A fitted model's guesses for materials that may not exist:

According to ML-r2SCAN+rVV10, the (21-1) Er(OH)Se surface (P2_1/c) has a surface energy of 0.68 J/m². At the ML-PBEsol level, the (411) surface of V5Pt3 (I4/mcm) shows a surface energy of 2.71 J/m². At the ML-r²SCAN level, the (100) Ti4Ta3Ni surface (Im-3m) shows a surface energy of 2.15 J/m². At the ML-r²SCAN level, the (116) surface of LiNdCu2O4 (P42/mmc) shows a surface energy of 1.09 J/m². According to ML-PBEsol, the (40-1) surface of La2Al2Ge3 (C2/m) has a surface energy of 0.86 J/m². According to ML-r²SCAN, the (011) magnesium orthotellurate surface (P2_1/c) has a surface energy of 1.46 J/m². According to ML-r²SCAN, the (210) cubic spinel CdV2O4 surface has a surface energy of 1.37 J/m². At the ML-r²SCAN level, the (001) surface of Pr2Cr2Au (C2/c) shows a surface energy of 1.12 J/m². At the ML-r²SCAN level, the (20-1) Nb3MnO8 surface (Cm) shows a surface energy of 0.70 J/m². At the ML-r²SCAN level, the (20-1) surface of Na2GeIr2S6 (C2/m) shows a surface energy of 0.52 J/m². At the ML-r²SCAN level, the (110) Sr2TiPt4Ga3 surface (P-4m2) shows a surface energy of 1.14 J/m². According to ML-r²SCAN, the (110) surface of Hf2RhIrGe2 (Pmc21) has a surface energy of 1.94 J/m².